Estimates for ideal, clean interfaces

| Formula | Theory | Remark | Work of separation [J/m²] |
|---|---|---|---|
| P63/mmc Mg(0001) on P63/mmc Ru(0001) | estimated r2SCAN+rVV10 | - | 2.99 |
| AgAlSe2(101) [I-42d]/InGaO3(11-20) [P6_3/mmc] | estimated r2SCAN+rVV10 | - | 1.48 |
| Nb3Se4(10-10) [P6_3/m]/CuAu(110) [P4/mmm] | estimated r2SCAN+rVV10 | - | 1.52 |
| AlB2(0001) [P6/mmm]/Sr4P2O(001) [I4/mmm] | estimated r2SCAN+rVV10 | this method failed a lab check: work of separation | 1.41 |